Estimated by a model fitted to DFT

Formula, Functional, Remark, Work of separation W_sep [J/m²]
Pm-3n W(110) on Pm-3m CuAu3(111), ML-predicted r²SCAN+rVV10, -, 3.94
I4_1md NbAs(101)/Fm-3m ZrN(100) interface, ML-predicted r²SCAN+rVV10, -, 2.01
F-43m ZnS(111)A/P6_3/mmc LiNbO2(0001) interface, ML-predicted r²SCAN+rVV10, -, 0.78
P6_3/mmc Ta3AlC2(0001)/Pbcn CaNb2O6(010) interface, ML-predicted r²SCAN+rVV10, this method failed a lab check: work of separation, 2.38
P63/mmc Ti2GaN(0001) on I4122 CdAs2(100), ML-predicted r²SCAN+rVV10, this method failed a lab check: work of separation, 3.25
P4/mmm TiAlN2(001) [rock salt (100)]/F-43m ZrCoBi(100) interface, ML-predicted r²SCAN+rVV10, this method failed a lab check: work of separation, 2.26
Pm-3m KZnF3(110) on Fd-3m Lu2Ti2O7(110), ML-predicted r²SCAN+rVV10, -, 1.02
I-4 BAsO4(100)/Fm-3m BaS(100) interface, ML-predicted r²SCAN+rVV10, -, 0.48
Fm-3m LaTe(100)/I-42d SiO2(001) interface, ML-predicted r²SCAN+rVV10, this method failed a lab check: work of separation, 1.69
Cmcm YGe(111) on I-42d ZnSnAs2(110), ML-predicted r²SCAN+rVV10, this method failed a lab check: work of separation, 1.43
P6_3/mcm Ti5Si3(0001)/F-43m AlP(111)A interface, ML-predicted r²SCAN+rVV10, this method failed a lab check: work of separation, 2.68
Pt(111)/rock salt-type NaCl(110) stack, ML-predicted r²SCAN+rVV10, this method failed a lab check: a work of adhesion's change between two substrates, 0.67